# Machine-learning estimates for possibly hypothetical materials

| crystal | space group | functional | minimum plasma frequency [eV] |
|---|---|---|---|
| orthorhombic SrLaMg | No. 63 | ML-r2SCAN | 1.68 |
| monoclinic GaTa2Sn4 | No. 12 | ML-r2SCAN | 2.59 |